At the ML-hybrid DFT (HSE06) level, Li2PtS2 (space group Immm, orthorhombic) shows an optical permittivity ε_opt of 5.91.
According to ML-DFT (r2SCAN), the (10-11) surface of HfS (space group P-6m2) has an oxygen adsorption energy calculated with the r²SCAN functional of -3.31 eV.
At the ML-r2SCAN with HSE06 band edges level, Pb on Re's site in Pb2ReO4 (space group Pbam) (remark: further charges may be stable) shows a (1+/0) charge transition level above the VBM of 0.34 eV.
According to ML-DFT (r2SCAN), YSb3Se6 (space group P-4, tetragonal) has a mean κ_lat at 300 K with no phonon–isotope scattering (r2SCAN phonon BTE) of 0.71 W/m-K.
At the ML-r2SCAN+rVV10 level, Mg3HgO4 (space group Pmmn, orthorhombic) shows a formation energy from the elements of -2.27 eV atom⁻¹.
According to ML-r2SCAN with HSE06 band edges, P on Si's site in Cd3SiO5 (space group P4/nmm) (remark: further charges may be stable) has a (1+/0) charge transition level above the VBM of 2.53 eV.
At the ML-HSE06+SOC level, In0.75Ga0.25As0.4375P0.5625/In0.125Al0.0625Ga0.8125As0.0625Sb0.9375 on InP(110) (remark: this method failed a lab check) shows a valence-band offset (In0.75Ga0.25As0.4375P0.5625 minus In0.125Al0.0625Ga0.8125As0.0625Sb0.9375) of -1.08 eV.
At the ML-r2SCAN with HSE06 band edges level, Ge substituting for P (Ge_P) in FeP2 (space group Pnnm, orthorhombic) (Δμ at the growth limit of lowest defect ΔHf) (remark: further charges may be stable) shows an energy of defect formation with the Fermi level at the gap centre of 1.11 eV.
According to ML-r2SCAN+rVV10, amorphous Te65La22S13 oxide (remark: a learned potential made the glass) has an energy of formation of -1.79 eV atom⁻¹.
At the ML-r2SCAN+rVV10 on a learned potential's paths level, migration of the Ba vacancy in BaTiO3 (space group Cmcm, orthorhombic) (ion charge: 2, path: the easiest) shows a migration barrier of 1.65 eV.
According to ML-DFT (r2SCAN), Ba/Sn site exchange in Ba3Au2Sn2 (space group C2/m, monoclinic) (charge: 0) has a total energy change on exchanging the positions of two nearby atoms of 1.86 eV.
According to ML-r2SCAN+rVV10, ZrSnF6 (space group Fm-3m) has a bulk modulus K of 60 GPa.
According to ML-r2SCAN with HSE06 band edges, the interface between VIr3 and 4H-SiC(000-1) (remark: this method failed a lab check) has an n-type Schottky barrier height of 1.23 eV.
According to ML-r2SCAN+rVV10, the As(01-12)/1L-ZrSe2 contact has an ideal work of separation (unrelaxed) of 0.35 J/m2.
At the ML-DFT (r2SCAN) level, Zr5Ge3O16 (space group P-4, tetragonal) (temp. 300 K) shows an isotope-pure lattice thermal conductivity (LTC) of 5.2 W/m-K.
According to ML-r2SCAN+rVV10 with HSE06 band edges, the TaSe2/1L-ZrNCl contact (remark: this method failed a lab check) has an n-type Schottky barrier height of 0.99 eV.
At the ML-HSE06+SOC level, the Si0.0625Ge0.9375/Si0.1875Ge0.8125 interface, (110) orientation, at the in-plane lattice constant of Si (remark: this method failed a lab check) shows a conduction-band offset (Si0.1875Ge0.8125 minus Si0.0625Ge0.9375) of -0.03 eV.
According to ML-r2SCAN+rVV10 with HSE06 band edges, Fm-3m Ir(110) on Fdd2 Sr3P4(100), fit 3 (remark: this method failed a lab check) has an n-type Schottky barrier height of 0.72 eV.
According to ML-r2SCAN+rVV10, Ba3V2Cu2Se9S4 (space group Pmna, orthorhombic) has a hole effective mass mh* of 2.78 m₀.
At the ML-DFT (r2SCAN) level, Li8BeV8Ga8Co7 (space group P21/c, monoclinic) (remark: without LO-TO splitting) shows a highest-frequency Γ mode without LO–TO splitting of 508 cm-1.
According to ML-r2SCAN+rVV10, Nb2NiS6 (space group C2/m) has a Drude plasma energy ħΩ_p of 1.67 eV.
According to ML-r2SCAN+rVV10 with HSE06 band edges, P-4m2 HgCdTe2(100) [zincblende (110)] on Pnma PbBr2(101) has a valence-band offset (HgCdTe2 minus PbBr2) of 2.06 eV.
According to ML-DFT (r2SCAN), a dilute Sc impurity in Ir (space group Fm-3m, cubic) has a heat of solution with respect to the pure elemental solute of -2.41 eV.
At the ML-DFT (r2SCAN) level, Bi3CuB5 (space group C2/m, monoclinic) shows a modulus of elasticity in shear of 22.3 GPa.